amorphous Fe78Ta22 oxynitride with 27% N was studied in ML-r2SCAN (remark: a learned potential made the glass), where its static relative permittivity equals 18.8.